Machine-learning estimates, not calculations

Calculations on P63/mmc Er(10-11) on Pnma Cr3C2(100) with ML-estimated r2SCAN+rVV10 yield a work of separation of 3.81 J/m².
Calculations on a HfSiS(001) [P4/nmm]/Lu(10-10) [P6_3/mmc] stack with ML-estimated r2SCAN+rVV10 yield a work of separation of 2.01 J/m².
Calculations on an YRh2(111) [Fd-3m]/ThCu2P2(0001) [P-3m1] stack with ML-estimated r2SCAN+rVV10 (remark: this method failed a lab check: work of separation) yield a work of separation of 2.35 J/m².
With ML-estimated r2SCAN+rVV10, we obtain for a Gd2Sn2O7(110) [Fd-3m]/La2Hf2O7(110) [Fd-3m] stack a work of separation of 2.82 J/m².